Estimates, from a fitted model

For each compound: ML-estimated forbidden gap [electron volts]; ML-estimated bulk modulus B [gigapascals]
CsCd4Ga5O12: 2.91 113
CsInS1.95O0.05: 3.27 24.4
Ag3Pd2Br7: 1.64 21.3
AgCuHgSnSe4: 0.61 54
In0.99Al0.01As0.99S0.01: 0.48 58
DyFeS3: 0.80 81
Sr2Nd2Sm4Ti6O23: 3.66 168
KTa0.8Nb0.2O3: 3.40 162